Task: estimate the ML-r²SCAN with hybrid band edges result for the amorphous Ta0.7Mg0.3O2.05/4H-SiC interface (remark: a learned potential made the glass; this method failed a lab check).
Answer: conduction band step from the semiconductor to the insulator 0.47 eV

Task: estimate the ML-r²SCAN with hybrid band edges result for amorphous Y0.6Dy0.4O1.5 on 4H-SiC (remark: a learned potential made the glass; this method failed a lab check; 4f levels left out).
Answer: conduction band step from the semiconductor to the insulator -0.18 eV

Q: What does ML-r²SCAN with hybrid band edges give for the amorphous Be0.8Y0.2O2.3/GaN interface (remark: a learned potential made the glass; this method failed a lab check)?
A: The conduction band step from the semiconductor to the insulator is 2.84 eV.

Task: estimate the ML-r²SCAN with hybrid band edges result for the amorphous Si0.7P0.3O2.15/GaN interface (remark: a learned potential made the glass; this method failed a lab check).
Answer: conduction band step from the semiconductor to the insulator 4.22 eV